Estimated by a model fitted to DFT

{"formula": "diamond (carbon)", "case": "As-Ti pair (As_C–Ti_C)", "xc": "ML-predicted HSE06 hybrid DFT", "remark": "shallow levels aren't counted", "(+/0) defect level above the top of the valence band [eV]": 2.77}
{"formula": "HZO", "sg": "No. 7", "case": "Ba-Se pair (Ba_Hf–Se_O), compositionally ordered alloy", "xc": "estimated HSE06 hybrid DFT", "remark": "shallow levels aren't counted", "(2+/0) defect level above the top of the valence band [eV]": 1.83}
{"formula": "α-alumina", "case": "Ba-Li pair (Ba_Al–Liᵢ)", "xc": "ML-predicted HSE06 hybrid DFT", "remark": "shallow levels aren't counted", "(0/2−) defect level above the top of the valence band [eV]": 7.88}
{"formula": "4H-silicon carbide", "case": "interstitial Be atom neighboring an interstitial vanadium atom", "xc": "ML-estimated HSE06 hybrid DFT", "remark": "shallow levels aren't counted", "(3+/2+) defect level above the top of the valence band [eV]": 1.06}